Within ML-r2SCAN meta-GGA, Cr3IrB in Pm-3m is found to have a density ρ of 9.9 g/cm^3.